Neural-network predictions (not simulated directly):

Hf2Zn2C3 (space group R-3m) by ML-r2SCAN -> room-temperature resistivity 25.6 μΩ·cm
Tl2Hg2ZnBe3Al2Te10 (space group C2), (10-1) slab by ML-r2SCAN+rVV10 -> IP 5.33 eV
glassy GaGeTeSe (atomic ratio Ga:Ge:Te:Se = 9:44:38:9) by an ML model of a learned potential -> volumetric mass density 5.19 g/cm3
CsK5F6 (space group C2/m) by ML-r2SCAN -> ε(0) 6.8
SrLaAsSe (space group R3m), substitutional Zr on the La site (Zr(La)), in the growth environment that most promotes this defect by ML-r2SCAN+rVV10 with HSE06 band edges (remark: further charges may be stable) -> defect formation energy at mid-gap 0.34 eV
ZrCo2Si2 (space group I4/mmm) by ML-r2SCAN -> room-temperature resistivity 11.7 μΩ·cm
Cd0.1875Zn0.8125Te/ZnTe interface, coherently strained to (001)-oriented InP by ML-HSE06 with spin–orbit coupling (remark: this method failed a lab check) -> E_v(Zn0.8125Cd0.1875Te) - E_v(ZnTe) 0.07 eV
La2Nd4Sn6O21 (space group Fd-3m) by ML-HSE06 with spin-orbit coupling (remark: 4f levels left out) -> predicted energy gap 4.41 eV
B6O(0001) grown on Cu2HgSiTe4(001) by ML-r2SCAN+rVV10 with HSE06 band edges -> E_v(B6O) - E_v(Cu2HgSiTe4) -2.06 eV
CoGeTe4 (space group C2/c) by ML-r2SCAN+rVV10 -> formation energy -0.04 eV per atom
P63/mmc Lu(0001) on Fm-3m Xe(111) by ML-r2SCAN+rVV10 with HSE06 band edges (remark: this method failed a lab check) -> n-SBH 1.88 eV
V6Fe7 (space group R-3m), (0001) slab by ML-RPBE -> energy of oxygen adsorption with the revised Perdew–Burke–Ernzerhof (RPBE) functional -2.02 eV